All values below are estimates from a machine-learned model of what the named method would give, not calculations or measurements. Some random noise has been added.

For a single F atom replacing C next to a single Re atom replacing Si in SiC (F-43m), the neutral binding energy (referenced to the two isolated neutral defects, positive if pairing is favoured) at the ML-HSE06 level of theory is 2.17 eV.
The predicted defect-pair binding energy for an empty O lattice site immediately neighbouring the Fe-on-Si substitution in hafnon, HfSiO4 (remark: all defects neutral), using ML-HSE06, is 4.2 eV.
Our ML-HSE06 estimate of the neutral complex binding energy for one O atom in an interstitial position in the first coordination shell of one Si atom in place of a host Se atom in ZnSe (F-43m) is about 3.4 eV.
Going by ML-HSE06, the pair binding energy (energy of the isolated neutral defects minus that of the neutral pair) for an interstitial Co atom and Ni on the B sublattice in adjacent positions in the cubic BN lattice should be about 2.11 eV.
Using ML-HSE06, we find that the pair binding strength (energy by which the neutral pair lies below its separate neutral constituents) for the 1NN complex of Cr occupying one Zn site with an extra Zr atom between lattice sites in zinc-blende ZnTe is about 1.83 eV.
With ML-HSE06, the binding energy (energy released when two neutral defects form a neutral pair) for substitutional Bi on the Te site in the first coordination shell of a vacant Te site in CdTe is about 1.3 eV.
The ML-HSE06 neutral binding energy (referenced to the two isolated neutral defects, positive if pairing is favoured) for one Ni atom adsorbed on the sheet next to Sc occupying one Mo site in monolayer MoS2 is 1.8 eV.
The binding energy (separated minus paired, all defects neutral) for the first-neighbour pair formed by substitutional Al on the B site and an extra Sc atom between lattice sites in bulk hexagonal BN, according to ML-HSE06, is about 2.0 eV.
The ML-HSE06 prediction for the defect binding energy (pair and separate parts all uncharged, positive means bound) of Li substituting for Al immediately neighbouring Cl at a site normally held by O in rhombohedral LaAlO3 is 5.0 eV.
